VNbBaO6 (111) surface [Pmc21, No. 26] / ML-r²SCAN+rVV10 / surface energy 0.9 J/m2
Ca6Se5S (10-1) surface [C2/m, No. 12], from the bulk band edges / ML-DFT-r2SCAN / ionization energy 4.9 eV
amorphous Sb60Al22La18 oxide / ML-DFT-r2SCAN (remark: a learned potential made the glass) / formation energy -2.4 eV/atom
P4/nmm ThOS(001) on P21/m ZrSe3(001) / ML-r²SCAN+rVV10 with HSE06 band edges / valence offset (film less substrate) -0.8 eV
Sb3Ru on HfO2, with 7 interfacial O atoms per nm² / ML-DFT-r2SCAN (remark: a learned potential made the glass) / unrelaxed work of separation 2.0 J/m²
ZnGa2O4(110)/Sc2O3(100) interface / ML-r²SCAN+rVV10 with HSE06 band edges / valence offset (film less substrate) -0.2 eV
YBaIO6 (0001) surface [P312, No. 149] / ML-DFT-r2SCAN / ionization energy 4.6 eV
Cu3Co2Th [Cmmm, No. 65] / ML-r²SCAN, quasi-harmonic to first order / mean linear thermal expansion at 300 K by r2SCAN 13 10⁻⁶/K
CuInTe2(001) on a LaP(100) substrate / ML-r²SCAN+rVV10 (remark: this method failed a lab check) / work of separation 0.8 J/m²
HfMg2O4 [P4122, No. 91] / ML-DFT-HSE06 / predicted band gap 6.4 eV
C13H16ClCuN3O3 [P-1, No. 2] / ML-r²SCAN+rVV10 / hole mass 18 m_e
Pt5Ag [P4/nmm], (001) surface / an ML model of the study of adsorption in HSE06+D4 (starting from r²SCAN's structures) / adsorption energy of H by HSE06+D4 -0.4 eV
FeAlCu [P4/nmm], Al migration by the interstitial mechanism, path: the easiest / ML-r²SCAN on a learned potential's paths / migration barrier 0.5 eV
Rb2HgO2(110)/YVO4(100) interface / ML-r²SCAN+rVV10 with HSE06 band edges / valence offset (film less substrate) 1.6 eV
YCuO2(11-20) on a SrMoO4(001) substrate / ML-r²SCAN+rVV10 (remark: this method failed a lab check) / work of separation 1.0 J/m²
amorphous Co74Fe5P14C7 / ML-DFT-r2SCAN (remark: a learned potential made the glass) / formation energy 0.0 eV/atom
Sc3AgIn5 [P-62m] / ML-DFT-r2SCAN / predicted band gap 0.0 eV
amorphous Si0.61Ba0.26La0.13O0.891N0.523 / ML-r²SCAN with HSE06's shift (remark: a learned potential made the glass; this method failed a lab check) / predicted Tauc gap 4.4 eV
VAg5Mg [P4/mmm, No. 123] / ML-DFT-r2SCAN / bulk modulus 88 GPa
amorphous 30.6Ga2O3·50.7SiO2·18.7B2O3 / ML-r²SCAN with HSE06's shift (remark: a learned potential made the glass; this method failed a lab check) / predicted Tauc gap 4.9 eV
bilayer INiTe4 / ML-r²SCAN+rVV10 (remark: this method failed a lab check) / work of separation 0.42 J/m²
amorphous Si0.6Al0.4O1.332N0.312 / ML-r²SCAN with HSE06's shift (remark: a learned potential made the glass; this method failed a lab check) / predicted Tauc gap 5.8 eV
GaSi5 (210) surface [Pm-3n, No. 223] / ML-DFT-r2SCAN / surface energy 0.8 J/m2
InAsSb (Sb content 18.75%)/In0.4375Al0.5625As0.625P0.375 interface grown on In0.375Al0.625As(001) / ML-HSE06 with spin–orbit coupling (remark: this method failed a lab check) / electron barrier from the first layer into the second 0.9 eV